Approximate values: calculated results with some random noise added.

Property: binding energy for neutral defects (positive if bound); system: the silicon–hafnium complex (Si_{Al}–Hf_{Al}) in θ-Al2O3 (No. 12); approximate hybrid DFT (HSE06) value: about 1.72 eV.
[approximate hybrid DFT (HSE06)] The E(N site, bulk Al0.25Ga0.75N) − E(main interface site) for phosphorus substituted for nitrogen at the interface of Al0.25Ga0.75N grown on GaN(0001) (at a coverage of 2.85 × 10¹⁴ atoms cm⁻²) is 0.32 eV.
This section concerns oxygen substituted for arsenic at the interface of Al0.5Ga0.5As grown on GaAs(001) (at a coverage of 0.78 × 10¹⁴ atoms cm⁻²), whose segregation energy from bulk GaAs in approximate DFT (r2SCAN) is -1.0 eV.
Method: approximate DFT (r2SCAN); property: partitioning energy (bulk Si0.5Ge0.5 minus bulk Ge); structure: O as an interstitial at the interface of Si0.5Ge0.5 on Ge(001) (1.55×10¹⁴ per cm²) (remark: the alloy is an ordered stand-in); value: about -1.79 eV.
The approximate DFT (r2SCAN) band alignment shift δ(E_Ge − E_Si) for a substitutional Pb impurity (Ge or Si site) at the Ge-on-Si(110) interface (at a coverage of 0.8 × 10¹⁴ atoms cm⁻²) is about 0.0 eV.
Approximate r²SCAN (VASP, relaxed) puts the n-SBH change for Se replacing Ge in layer 2 at an amorphous Ti0.50(Si,Ge)0.50 contact to Si0.5Ge0.5 (sample 10, site 4, nearest neighbours: 2 Ti, 2 Ge, 1 Si) at about -0.1 eV.
Result for the rhenium–chlorine complex (Re_{Mo}–Cl_{S}) in molybdenite (MoS2) (No. 194), approximate hybrid DFT (HSE06) level, (+/0) donor level below the conduction band: about 0.6 eV.
For the work of separation W_sep for antiperovskite Ti3AlC(100) on top of cubic CdSe(110) (remark: this method failed a lab check: work of separation), the approximate r²SCAN+rVV10 value is 1.20 J m⁻².
For arsenic hopping between interstitial positions in zinc-blende ZnSe (singly negative) (remark: In r2SCAN, at the highest saddle, a mostly filled level lies 0.18 eV above the host's conduction edge, so with that method's gap the defect may not hold this charge there), the three-dimensional migration energy expected from approximate hybrid DFT (HSE06) is about 1.2 eV.
For the segregation energy relative to bulk germanium of the Ge/Si(001) heterojunction with O incorporated interstitially at the interface (at a coverage of 1.69 × 10¹⁴ atoms cm⁻²) (remark: a nearly equal site gives another shift), approximate DFT (r2SCAN) yields -1.7 eV.
Note on Co migration by the interstitial mechanism in SiC (P63mc, 4H, charge +1, unpaired electrons: 2): 2D migration barrier in the (0 0 1) plane with approximate hybrid DFT (HSE06) is about 2.3 eV.
Next is Cu Σ5(210) GB + Si_i (site 1) + Si_Cu (tight site), where approximate r²SCAN (Ansatz, relaxing) puts the segregation energy normalised per defect at about -0.4 eV.
We report the approximate HSE06 + spin-orbit coupling barrier height for holes going from In0.1875Al0.8125As to In0.6875Al0.3125P for an Al0.8125In0.1875As/Al0.3125In0.6875P heterostructure on InP(001) as 0.3 eV.
In this work, the (+/−) transition level below the conduction band for Ga on Al's site next to Hf on Al's site in α-Al2O3 (R-3c) at the approximate hybrid DFT (HSE06) level is 1.84 eV.
Approximate DFT (r2SCAN) puts the segregation energy from bulk GaAs for cadmium sitting on aluminum or gallium sites where the Al0.25Ga0.75As layer meets the underlying GaAs(001) (at a coverage of 0.78 × 10¹⁴ atoms cm⁻²) at about -0.05 eV.
